Formula, Theory, Remark, Estimated optical gap E_opt from Tauc extrapolation [eV]
a-Zr0.85Sr0.15O1.85, ML-r2SCAN with HSE06's shift, a learned potential made the glass; this method failed a lab check, 5.17
a-Ge11S38Sb7Te44, ML-r2SCAN with HSE06's shift, a learned potential made the glass; this method failed a lab check, 0.86
a-Zr0.38Sc0.29Ta0.25Mg0.08O1.9, ML-r2SCAN with HSE06's shift, a learned potential made the glass; this method failed a lab check, 4.98
a-Hf0.79Ge0.12Si0.09O2, ML-r2SCAN with HSE06's shift, a learned potential made the glass; this method failed a lab check, 5.47
amorphous Si60Al25Ge15 oxide, ML-r2SCAN with HSE06's shift, a learned potential made the glass; this method failed a lab check, 5.67
a-Si0.58Li0.25P0.12Mg0.05O1.635, ML-r2SCAN with HSE06's shift, a learned potential made the glass; this method failed a lab check, 7.07
a-As45S43Se12, ML-r2SCAN with HSE06's shift, a learned potential made the glass; this method failed a lab check, 1.81
a-Ge26Sr16Te58, ML-r2SCAN with HSE06's shift, a learned potential made the glass; this method failed a lab check, 0.83
amorphous Zr51Y44Ba5 oxide, ML-r2SCAN with HSE06's shift, a learned potential made the glass; this method failed a lab check, 5.24
a-Nb0.49Hf0.42Zr0.09O2.245, ML-r2SCAN with HSE06's shift, a learned potential made the glass; this method failed a lab check, 4.30
amorphous La47Nb45Zr8 oxide, ML-r2SCAN with HSE06's shift, a learned potential made the glass; this method failed a lab check, 4.64
amorphous Ta54Pb46 oxide, ML-r2SCAN with HSE06's shift, a learned potential made the glass; this method failed a lab check, 3.98